Estimates, from a fitted model

compound | ML-estimated highest phonon frequency [cm⁻¹]
CePdSi (Pnma, #62), 309
Ca3MgNb2O9, 819
Rb6OsPbBr12, 209
Na3.8Li0.2HgP2, 386
Rb2DyLiI6, 190
Rb2Na2SnBr8, 221
LiAgN2, 1353
MnSb0.01As0.99, 248
Na4Fe3I2O5, 662
Na3GaCl6, 334
In2CdBr6, 218
thallium magnesium chloride, 304
NdCo4WO9, 781
Co6NbO29P7Zn3, 1175
Mn5C3, 667
TiFeBi0.77Sm0.23PbO6, 716
Co1.2Fe1.8O4, 647
Cs2KScF6, 493
Ba2InSbO6 (R3, #146), 749
Hg3MnAg2GeS7, 393
Zr0.05Ge0.95PbS3, 447
AlFe2F9, 689
Si0.3As0.7, 419
Cs2TiBr5.9I0.1, 266
Na2Tm2Zr3O10, 768
AlN0.9856O0.0144, 746
Sb4O3, 510
TlCoF3, 400
ReNF4, 1217
Sr2KClO6, 925
VI2O, 665
Rb2ZrGe2O7, 877